Estimates for ideal, clean interfaces

| formula | theory | work of separation [J/m²] |
|---|---|---|
| P21/c Ca3WO6(010) on Pm-3m CsCl(110) | surrogate r2SCAN+rVV10 | 0.81 |